Machine-learning estimates for real and hypothetical materials (not simulated directly):

Within ML-DFT (PBEsol), Mg5Pt10Si16 (F-43m) is found to have a bulk modulus of 147 GPa. Ag1 Ge1 Sb1 Se3 (No. 156) was studied in ML-r2SCAN meta-GGA, where its bulk modulus equals 51.0 GPa. C8H17NO8 (No. 2) was studied in ML-r2SCAN meta-GGA, where its bulk modulus equals 19.2 GPa. Fe1 Mn1 O7 P2 (No. 1) was studied in ML-r2SCAN+U, where its bulk modulus equals 112 GPa. Within ML-r2SCAN meta-GGA, Cr5 P1 Sb1 Zr1 (No. 216) is found to have a bulk modulus of 112 GPa. Within ML-r2SCAN meta-GGA, Co1 Ge5 Zn4 (No. 123) is found to have a bulk modulus of 88 GPa. Ga1 In2 N4 Sc1 (No. 121) was studied in ML-r2SCAN meta-GGA, where its bulk modulus equals 150 GPa. Al3 Ba3 Ge2 Zn1 (No. 189) was studied in ML-r2SCAN meta-GGA, where its bulk modulus equals 41.1 GPa. Within ML-r2SCAN meta-GGA, Al3 Ca1 La1 Pt2 Sr5 (No. 1) is found to have a bulk modulus of 30.3 GPa. Within ML-r2SCAN+rVV10, F2 Mg3 N2 Zn1 (No. 44) is found to have a bulk modulus of 105 GPa. Within ML-r2SCAN meta-GGA, Li15 Pd4 (No. 220) is found to have a bulk modulus of 30.0 GPa. In3 Mg2 Sn2 (No. 2) was studied in ML-r2SCAN meta-GGA, where its bulk modulus equals 43.7 GPa. Within ML-r2SCAN meta-GGA, Mn2Ti5As8 (I4/mmm) is found to have a bulk modulus of 97 GPa. Ga1 Sb1 Sr1 (No. 2) was studied in ML-r2SCAN+rVV10, where its bulk modulus equals 40.7 GPa. Within ML-r2SCAN+rVV10, PCl2F (Pnma) is found to have a bulk modulus of 9.1 GPa. Al10 Ge3 Mg3 P16 (No. 218) was studied in ML-r2SCAN meta-GGA, where its bulk modulus equals 81 GPa.